Surrogate-model predictions for materials that may not exist

C(111) (Fd3̄m)/CaAl₄O₇(110) (C2/c) interface
functional: ML-r²SCAN+rVV10
remark: this method failed a lab check
work of separation: 2.09 J/m^2

Pnma GdAlO3(001) on P-3m1 Sb2Te(0001)
functional: ML-r²SCAN+rVV10
remark: this method failed a lab check
work of separation: 0.45 J/m^2

MoSe₂(0001) (P6₃/mmc)/SnF₃(110) (Fm3̄m) interface
functional: ML-r²SCAN+rVV10
remark: this method failed a lab check
work of separation: 0.19 J/m^2

VIr₃(100) (Pm3̄m)/Cs₂GeF₆(110) (Fm3̄m) interface, coincidence cell 2
functional: ML-r²SCAN+rVV10
remark: this method failed a lab check
work of separation: 0.57 J/m^2

CsCuO(110) (Cmcm)/Sb₂Te₃(0001) (R3̄m) interface
functional: ML-r²SCAN+rVV10
remark: this method failed a lab check
work of separation: 0.27 J/m^2

ZnTe(110) (F4̄3m)/AlGa₃N₄(010) (Cm) [wurtzite (11-20)] interface
functional: ML-r²SCAN+rVV10
remark: this method failed a lab check
work of separation: 0.61 J/m^2

Sr₃Sn₂O₇(100) (Cmcm)/TiSe(101̄0) (P6₃/mmc) interface, coincidence cell 2
functional: ML-r²SCAN+rVV10
remark: this method failed a lab check
work of separation: 0.42 J/m^2

IrO₂(100) (P4₂/mnm)/NdB₃O₆(101̄) (C2/c) interface
functional: ML-r²SCAN+rVV10
remark: this method failed a lab check
work of separation: 1.06 J/m^2

Ac(100) (Fm3̄m)/Ga₂AsP(001) (P4̄m2) [zincblende (100)] interface
functional: ML-r²SCAN+rVV10
remark: this method failed a lab check
work of separation: 2.33 J/m^2

Pbcn Mo2C(010) on P21/m TiS3(001), fit 2
functional: ML-r²SCAN+rVV10
remark: this method failed a lab check
work of separation: 2.49 J/m^2

SrPd₅(101̄0) (P6/mmm)/HfSiO₄(100) (I4₁/amd) interface
functional: ML-r²SCAN+rVV10
remark: this method failed a lab check
work of separation: 1.16 J/m^2

Fd-3m Bi2Ru2O7(100) on Fm-3m PbSe(100)
functional: ML-r²SCAN+rVV10
remark: this method failed a lab check
work of separation: 0.71 J/m^2